Machine-learning estimates, not calculations

ML-HSE06 predicts that Lu on Hf's site next to interstitial N in monoclinic HfO2 [P21/c] (remark: shallow levels aren't counted) has a transition level (4-/2-) above Ev of 3.92 eV.

estimated HSE06 gives Mg_Si-Na_Si in alpha-quartz SiO2 [P3_221, trigonal] (remark: shallow levels aren't counted) a transition level (5-/4-) above Ev of 5.34 eV.

surrogate HSE06 gives a vacancy of Al next to interstitial Cu in α-Al2O3 [R-3c] (remark: shallow levels aren't counted) an acceptor level (-/0) above Ev of 1.96 eV.

ML-predicted HSE06 predicts that Li on Zr's site next to Na on Zr's site in HfZrO4 [Pc] (an ordered alloy) (remark: shallow levels aren't counted) has an acceptor level (-/0) above Ev of 0.98 eV.